Machine-learning estimates for materials that may not exist (not simulated directly)

When Zr(0001) on KBr(001) (rock salt structure) is calculated with ML-r²SCAN+rVV10 with HSE06 band edges, the n-type SBH is 1.20 eV.

When the (110) orthorhombic Bi<sub>3</sub>TlO<sub>6</sub> surface in #36 is calculated with an ML model of the study of adsorption in HSE06 (starting from r²SCAN's structures), the adsorption energy E<sub>ads</sub> of OH calculated with the HSE06 hybrid functional is 1.69 eV.

We ran ML-r2SCAN on Y2Au2Ga3 in C2/m and found that its estimated energy gap is 0.00 eV.

We ran ML-r2SCAN on Zr<sub>0.56</sub>La<sub>0.24</sub>Y<sub>0.2</sub>O<sub>1.78</sub> glass (remark: a learned potential made the glass) and found that its low-frequency dielectric constant is 23.3.

When monoclinic In<sub>2</sub>Sb<sub>3</sub>AsPt<sub>2</sub>Au<sub>4</sub> in #12 is calculated with ML-HSE06, the estimated energy gap is 0.00 eV.

We ran ML-r2SCAN on B<sub>14</sub>Co<sub>58</sub>P<sub>28</sub> glass (remark: a learned potential made the glass) and found that its volumetric mass density is 7.09 g/cm^3.

We ran ML-r²SCAN+rVV10 on ε-GaSe(0001) with a PaN(111) overlayer (remark: this method failed a lab check) and found that its separation work is 1.61 J/m^2.

When orthorhombic TlCuTeSe<sub>3</sub> in #63 is calculated with ML-HSE06, the estimated energy gap is 0.00 eV.

We ran ML-r²SCAN+rVV10 on tetragonal Eu<sub>4</sub>NTe<sub>2</sub> in #139 and found that its estimated energy gap is 0.00 eV.

We ran ML-r2SCAN on a dilute As solute in Pt in Fm-3m and found that its enthalpy of solution from the pure element is 0.24 eV.

We ran ML-r2SCAN on Pt5Sn3 in Ccce and found that its bulk modulus B is 165 GPa.

We ran ML-r2SCAN on the (0001) rhombohedral Li<sub>3</sub>Au<sub>5</sub>S<sub>4</sub> surface in #166 and found that its surface energy σ is 0.30 J/m^2.